Q: What does an ML model of a learned potential give for amorphous Mg-Si-Ti-O-N (cation ratio Mg:Si:Ti = 57:36:7, N/(N+O) = 0.34)?
A: The ρ is 2.92 g/cm3.

Q: What does ML-r²SCAN give for La16Tc2Ni2Ru3Rh (P2/m)?
A: The formation energy from the elements is -0.20 eV/atom.

Q: What does ML-r²SCAN give for Ti4AuSiN2 (P-6m2)?
A: The formation energy from the elements is -1.26 eV/atom.

Task: estimate the ML-r2SCAN+rVV10 result for Ra2AuAs (#225) (temperature: 300).
Answer: Tr(κL)/3 of the isotopically pure material at room temperature (BTE, r2SCAN functional) 1.15 W m-1 K-1